Surrogate-model predictions

* beta-Ga2O3, Sb in place of one Ga atom paired with a missing O atom: ML-HSE06 association energy for Sb_Ga(+1) + v_O(0) → Sb_Ga–v_O(+1) 1.14 eV